Compound, Method, Remark, ρ [g/cm³]
"glassy Ge–P–Te–S (5 at.% Ge, 22 at.% P, 52 at.% Te and 21 at.% S)", ML-r2SCAN+rVV10, a learned potential made the glass, 4.46
"glassy Ge–As–Se (22 at.% Ge, 21 at.% As and 57 at.% Se)", ML-r2SCAN+rVV10, a learned potential made the glass, 4.30
amorphous P41Si32Mg27 oxide, ML-r2SCAN+rVV10, a learned potential made the glass, 2.53
amorphous Zr37Si28Sr20Al15 oxide, ML-r2SCAN+rVV10, a learned potential made the glass, 4.03